Estimates from a network trained on simulations for real and hypothetical materials

Ti2Pd3/β-Ga2O3(-201) stack by ML-r²SCAN with HSE06 band edges (remark: this method failed a lab check) → electron barrier height -0.11 eV